ML-r²SCAN predicts that a neutral Be vacancy in LiZr3BeAg3B10 in P-6m2 (Be-rich) has a defect formation energy of 1.43 eV.

ML-r²SCAN predicts that a neutral S vacancy (V_S) in orthorhombic Rb2PdS2 (rubidium palladium sulfide) in Cmc2_1 (S-rich growth conditions) has a defect formation energy of 2.76 eV.

ML-r²SCAN predicts that a neutral N vacancy (V_N) in monoclinic C17H20N2 in P2_1 (N-rich growth conditions) has a defect formation energy of 1.97 eV.

ML-r²SCAN gives a neutral Ni vacancy (V_Ni) in tetragonal MgNb5Ni4O13 (magnesium niobium nickel oxide) in P4/mmm (Ni-rich growth conditions) a defect formation energy of -0.28 eV.

ML-r²SCAN gives a neutral S vacancy (V_S) in orthorhombic Y6CoS4 (yttrium cobalt sulfide) in Cmcm (S-rich growth conditions) a defect formation energy of 4.78 eV.

ML-r²SCAN predicts that a neutral Ge vacancy (V_Ge) in cubic Sc4Rh7Ge6 (scandium rhodium germanide) in Im-3m (Ge-rich growth conditions) has a defect formation energy of 2.86 eV.

ML-r2SCAN+rVV10 predicts that a neutral Be vacancy (V_Be) in tetragonal Be5P2Se2 in P-4m2 (Be-rich growth conditions) has a defect formation energy of 1.14 eV.

ML-r²SCAN predicts that a neutral P vacancy in Sr3InP3 in Pnma (P-rich) has a defect formation energy of 2.49 eV.

ML-r²SCAN predicts that a neutral Zn vacancy in Zn5In2Te8 in I-4m2 (Zn-rich) has a defect formation energy of 2.07 eV.

ML-r²SCAN predicts that a neutral Ir vacancy (V_Ir) in tetragonal Mg2TiIr5Ge2 (magnesium titanium iridium germanide) in P4/mbm (Ir-rich growth conditions) has a defect formation energy of 0.97 eV.

ML-r2SCAN+rVV10 predicts that a neutral O vacancy in Bi2CdO4 in P42/mbc (O-rich) has a defect formation energy of 3.44 eV.

ML-r²SCAN predicts that a neutral Cl vacancy (V_Cl) in triclinic C8H6Cl2O2 in P-1 (Cl-rich growth conditions) has a defect formation energy of 2.55 eV.

ML-r²SCAN predicts that a neutral Nb vacancy (Vac_Nb) in hexagonal Nb3VAs6 (niobium vanadium arsenide) in P-62m (Nb-rich growth conditions) has a defect formation energy of 3.76 eV.

ML-r²SCAN predicts that a neutral N vacancy (V_N) in trigonal ZnZrN (zinc zirconium nitride) in P3 (N-rich growth conditions) has a defect formation energy of 3.52 eV.

ML-r²SCAN gives a neutral As vacancy in YNb3As4 in P-6m2 (As-rich) a defect formation energy of 3.79 eV.

ML-r²SCAN predicts that a neutral N vacancy (V_N) in orthorhombic Ge2N2Te in Cmc2_1 (N-rich growth conditions) has a defect formation energy of 1.76 eV.

ML-r²SCAN gives a neutral Pd vacancy (V_Pd) in orthorhombic intermetallic Pa2SnBiPd2 in Cmcm (Pd-rich growth conditions) a defect formation energy of 1.87 eV.

ML-r²SCAN predicts that a neutral Ru vacancy (V_Ru) in monoclinic intermetallic LiRu16Zn2Al in C2/m (Ru-rich growth conditions) has a defect formation energy of 1.43 eV.

ML-r²SCAN gives a neutral Ca vacancy (V_Ca) in monoclinic Ca4Sb2O9 in P2_1/c (Ca-rich growth conditions) a defect formation energy of 9.62 eV.

ML-r2SCAN+rVV10 predicts that a neutral Sb vacancy in In4SbP3 in P-43m (Sb-rich) has a defect formation energy of 2.47 eV.

ML-r2SCAN+U predicts that a neutral O vacancy in SrTi4(AsO4)6 in R-3 (O-rich) has a defect formation energy of 2.24 eV.

ML-r2SCAN+rVV10 predicts that a neutral Se vacancy (V_Se) in tetragonal Be2TeSe in I-42d (Se-rich growth conditions) has a defect formation energy of 5.14 eV.

ML-r²SCAN gives a neutral N vacancy (V_N) in trigonal SrMg2N2 (strontium magnesium nitride) in P-3m1 (N-rich growth conditions) a defect formation energy of 4.06 eV.

ML-r²SCAN gives a neutral As vacancy (V_As) in orthorhombic Ir2As (iridium arsenide) in Pnma (As-rich growth conditions) a defect formation energy of 2.00 eV.

ML-r2SCAN+U predicts that a neutral Mg vacancy (V_Mg) in orthorhombic MgMnO3 (magnesium manganese oxide) in Pnma (Mg-rich growth conditions) has a defect formation energy of 9.00 eV.

ML-r2SCAN+rVV10 predicts that a neutral Ca vacancy (V_Ca) in orthorhombic SrCaMnSe3 (strontium calcium manganese selenide) in Cmcm (Ca-rich growth conditions) has a defect formation energy of 6.20 eV.

ML-r²SCAN gives a neutral Ba vacancy in BaCrO4 in Cmcm (Ba-rich) a defect formation energy of 11.66 eV.

ML-r2SCAN+rVV10 gives a neutral Mn vacancy (V_Mn) in orthorhombic Cs2MnS2 (cesium manganese sulfide) in Ibam (Mn-rich growth conditions) a defect formation energy of 2.98 eV.

ML-r²SCAN predicts that a neutral Se vacancy (V_Se) in monoclinic Tl3BSe3 in C2/m (Se-rich growth conditions) has a defect formation energy of 2.30 eV.

ML-r²SCAN gives a neutral Sr vacancy in Sr3As2O in Pbam (Sr-rich) a defect formation energy of 4.01 eV.

ML-r²SCAN gives a neutral In vacancy (V_In) in tetragonal intermetallic Sc8La31RuIn40 in P4/m (In-rich growth conditions) a defect formation energy of 1.19 eV.

ML-r2SCAN+rVV10 gives a neutral Se vacancy (V_Se) in tetragonal Ca4LaSbSe4 in I4/m (Se-rich growth conditions) a defect formation energy of 5.04 eV.